Output of a DFT surrogate for possibly hypothetical materials (not simulated directly).

ML-r2SCAN with HSE06 band edges run on Ge(110)/ZrRuSi interface (remark: this method failed a lab check) finished: n-type barrier height = 0.46 eV
ML-r2SCAN with HSE06 band edges run on Si(001)/VB2 interface (remark: this method failed a lab check) finished: n-type barrier height = 0.50 eV
ML-r2SCAN with HSE06 band edges run on GaN(0001)/V3Sb interface (remark: this method failed a lab check) finished: n-type barrier height = 0.42 eV
ML-r2SCAN with HSE06 band edges run on Si(110)/ZrIr3 interface, with segregated Ca (remark: this method failed a lab check) finished: n-type barrier height = 0.51 eV
ML-r2SCAN with HSE06 band edges run on c-BN(110)/Ti2Ga interface (remark: this method failed a lab check) finished: n-type barrier height = 3.29 eV
ML-r2SCAN with HSE06 band edges run on AlGaAs2(001)/Ni2Ga3 interface (remark: this method failed a lab check) finished: n-type barrier height = 0.94 eV
ML-r2SCAN with HSE06 band edges run on ZnO(0001)/Sc3Si5 interface (remark: this method failed a lab check) finished: n-type barrier height = -0.60 eV
ML-r2SCAN with HSE06 band edges run on InAlAs2(001)/Yb3Ge5 interface (remark: this method failed a lab check) finished: n-type barrier height = 0.19 eV
ML-r2SCAN with HSE06 band edges run on 4H-SiC(0001)/TiRu interface (remark: this method failed a lab check) finished: n-type barrier height = 1.34 eV
ML-r2SCAN with HSE06 band edges run on O-terminated diamond(111)/NiSb interface (remark: this method failed a lab check) finished: n-type barrier height = 4.02 eV
ML-r2SCAN with HSE06 band edges run on WGe2 on 6H-SiC(0001) (remark: this method failed a lab check) finished: n-type barrier height = 1.25 eV
ML-r2SCAN with HSE06 band edges run on 6H-SiC(0001)/FeCo2Al interface (remark: this method failed a lab check) finished: n-type barrier height = 1.08 eV
ML-r2SCAN with HSE06 band edges run on AlN(0001)/LaZn5 interface (remark: this method failed a lab check) finished: n-type barrier height = 2.19 eV
ML-r2SCAN with HSE06 band edges run on c-BN(001)/Ta interface (remark: this method failed a lab check) finished: n-type barrier height = 3.00 eV
ML-r2SCAN with HSE06 band edges run on AlSb(001)/Au2Ga interface (remark: this method failed a lab check) finished: n-type barrier height = 1.07 eV
ML-r2SCAN with HSE06 band edges run on GaSb(001)/HfAl3 interface (remark: this method failed a lab check) finished: n-type barrier height = 0.32 eV
ML-r2SCAN with HSE06 band edges run on SiGe(001)/ZrAs interface (remark: this method failed a lab check) finished: n-type barrier height = 0.50 eV
ML-r2SCAN with HSE06 band edges run on Hf3Rh5 on Ga2AsP(001) (remark: this method failed a lab check) finished: n-type barrier height = 0.97 eV
ML-r2SCAN with HSE06 band edges run on Ga2AsP(001)/Ir2P interface (remark: this method failed a lab check) finished: n-type barrier height = 1.03 eV
ML-r2SCAN with HSE06 band edges run on Er5Si3 on Si(001), with segregated Ti (remark: this method failed a lab check; 4f levels left out) finished: n-type barrier height = 0.22 eV
ML-r2SCAN with HSE06 band edges run on Nb3In on Ge(110) (remark: this method failed a lab check) finished: n-type barrier height = 0.51 eV
ML-r2SCAN with HSE06 band edges run on diamond(001)/Fe3Ge interface (remark: this method failed a lab check) finished: n-type barrier height = 4.18 eV
ML-r2SCAN with HSE06 band edges run on ZnSe(110)/Zr3Au interface (remark: this method failed a lab check) finished: n-type barrier height = 0.51 eV
ML-r2SCAN with HSE06 band edges run on Hf2Ni on β-Ga2O3(-201) (remark: this method failed a lab check) finished: n-type barrier height = -0.31 eV